Learned estimates of DFT results:

[ML-r2SCAN] InPO4 [Pnma]: static dielectric constant = 8.8
[ML-r2SCAN and r2SCAN+rVV10] CuSbS2 [Pnma]: static dielectric constant = 24.0
[ML-r2SCAN and HSE06] SnMnCu2Se4 [Pmn2_1]: static dielectric constant = 10.9
[ML-r2SCAN] CaTl2F4 [Pnma]: static dielectric constant = 21.4
[ML-r2SCAN and HSE06] CuGdKO3 [C2/m]: static dielectric constant = 11.8
[ML-r2SCAN] LaGeGdO5 [P3_1]: static dielectric constant = 16.1
[ML-r2SCAN] CoAl2CaSrO6 [Fd-3m]: static dielectric constant = 13.4
[ML-r2SCAN and r2SCAN+rVV10] Sr3CaTe2S2 [Pbcn]: static dielectric constant = 11.4
[ML-r2SCAN and r2SCAN+rVV10] KMnO4·3H2O [P63mc]: static dielectric constant = 5.89
[ML-r2SCAN and r2SCAN+rVV10] NbOF3 [Cmcm]: static dielectric constant = 44.1
[ML-r2SCAN and r2SCAN+rVV10] CsICl4 [C2/c]: static dielectric constant = 6.7
[ML-r2SCAN] Al2La2CaBa2O9 [P2_1/c]: static dielectric constant = 21.3
[ML-r2SCAN] Al2PbO5 [P-1]: static dielectric constant = 13.3
[ML-r2SCAN] Ba8Hf3Ge3PbO22 [P63/mmc]: static dielectric constant = 21.4
[ML-r2SCAN] Mg3B2Si3O12 [Ia-3d]: static dielectric constant = 12.2
[ML-r2SCAN+rVV10] ordered CaSi0.5Ge0.5Pb3S6 [Cm]: static dielectric constant = 34.9
[ML-PBEsol+U] Hf2CN2F6 [Cmmm]: static dielectric constant = 7.9
[ML-r2SCAN+U+rVV10, with HSE06's ε∞] IrNbTa2O9 [C2/m]: static dielectric constant = 38.4
[ML-r2SCAN] beta-UCdO4: static dielectric constant = 14.6
[ML-r2SCAN] Ti3Zn2O8 [C2/m]: static dielectric constant = 60.5
[ML-r2SCAN+U and HSE06] USrBaRb3O6 [C2]: static dielectric constant = 13.7
[ML-r2SCAN+U, with HSE06's ε∞] MgTeO4 [P2/c]: static dielectric constant = 9.4
[ML-r2SCAN] VRb3O4 [I-42m]: static dielectric constant = 6.7
[ML-r2SCAN+U and HSE06] K2CoF5 [Pnma]: static dielectric constant = 6.9
[ML-r2SCAN+U and HSE06] V2TiKO7 [P2_1]: static dielectric constant = 14.2
[ML-r2SCAN] ordered Hg0.75Zn0.25S [P3_121]: static dielectric constant = 18.1
[ML-PBE0] Cu2Br3F13 [P-1]: static dielectric constant = 6.7
[ML-PBEsol+U] MgAs2O6 [P-1]: static dielectric constant = 8.6
[ML-r2SCAN] V2Mg2CuO8 [P2_1/c]: static dielectric constant = 9.5
[ML-r2SCAN] ordered Cs0.75K0.25SnP [P6_3mc]: static dielectric constant = 11.7
[ML-r2SCAN+U, with HSE06's ε∞] NiIn3O6 [I222]: static dielectric constant = 13.3
[ML-r2SCAN] TaYSr2N4 [Pmn2_1]: static dielectric constant = 11.6